Calculated results with some random noise added

- ferroelectric orthorhombic HfO₂, complex formed by a F substitutional on O and a Sr substitutional on Hf: approximate hybrid DFT (HSE06) transition level (-/3-) below E_c 0.29 eV